MnRh3Zn2 (Cmmm) | ML-r2SCAN | DOS at EF 0.53 per eV per atom
Y2MgPd4Ge3 (P-421m) | ML-r2SCAN | DOS at EF 0.50 per eV per atom
Co3Al3Ge (R-3m) | ML-r2SCAN | DOS at EF 0.35 per eV per atom
tetragonal Cu2RhY3 (P4/mmm) | ML-r2SCAN | DOS at EF 0.65 per eV per atom
tetragonal Zn2Ga3Sc (P4/mmm) | ML-r2SCAN | DOS at EF 0.33 per eV per atom
monoclinic WCa3C4 (C2/m) | ML-r2SCAN | DOS at EF 0.20 per eV per atom
tetragonal In4Rh5Zr (P4/mmm) | ML-r2SCAN | DOS at EF 0.47 per eV per atom
Li2TePt (F-43m) | ML-r2SCAN | DOS at EF 0.031 per eV per atom
orthorhombic SnLa12Si5 (Immm) | ML-r2SCAN | DOS at EF 0.7 per eV per atom
tetragonal AgY3 (P4/mmm) | ML-r2SCAN | DOS at EF 0.9 per eV per atom
tetragonal Zn2Lu5Te (I4/mcm) | ML-r2SCAN | DOS at EF 0.60 per eV per atom
Ti2Al2Zn6Ag5 (R3m) | ML-r2SCAN | DOS at EF 0.33 per eV per atom
monoclinic Cr5HfC5 (C2/m) | ML-r2SCAN | DOS at EF 0.38 per eV per atom
trigonal Pt2Ir3Ga10Ca5 (P312) | ML-r2SCAN | DOS at EF 0.45 per eV per atom
La3Ag4P4O2 (I4/mmm) | ML-r2SCAN | DOS at EF 0.22 per eV per atom
PbY2ScSe4 (P2/m) | ML-r2SCAN | DOS at EF 0.43 per eV per atom
YMnFeCoSi3Ir2 (P4mm) | ML-r2SCAN | DOS at EF 0.33 per eV per atom
tetragonal YPd14Mg (P4/mmm) | ML-r2SCAN | DOS at EF 1.1 per eV per atom
orthorhombic Sn8AuNi (C222) | ML-r2SCAN | DOS at EF 0.44 per eV per atom
Au2CuTe4 (P-1) | ML-r²SCAN+rVV10 | DOS at EF 0.45 per eV per atom
orthorhombic Zn3PtHf3 (Imm2) | ML-r2SCAN | DOS at EF 0.66 per eV per atom
Ba4MgP2Rh2 (P3m1) | ML-r2SCAN | DOS at EF 0.54 per eV per atom
rhombohedral B4RhIr2 (R-3m) | ML-r2SCAN | DOS at EF 0.25 per eV per atom
rhombohedral SnZnPd4Sc2 (R-3m) | ML-r2SCAN | DOS at EF 0.41 per eV per atom
Y3VPd12 (P4/mmm) | ML-r2SCAN | DOS at EF 0.41 per eV per atom
orthorhombic Sn4Ni4U3 (Immm) | ML-r2SCAN | DOS at EF 0.8 per eV per atom
tetragonal InBa4Sb4 (P4_2/nmc) | ML-r²SCAN+rVV10 | DOS at EF 0.62 per eV per atom
monoclinic Cu2RhPd8 (C2/m) | ML-r2SCAN | DOS at EF 1.0 per eV per atom
MgPdAgSn (F-43m) | ML-r2SCAN | DOS at EF 0.23 per eV per atom
La3PtIn2 (P4/mmm) | ML-r2SCAN | DOS at EF 0.7 per eV per atom
YMgTi4Zn3InGe (P4/mmm) | ML-r2SCAN | DOS at EF 0.38 per eV per atom
Zr5CoPb3 (P63/mcm) | ML-r2SCAN | DOS at EF 0.8 per eV per atom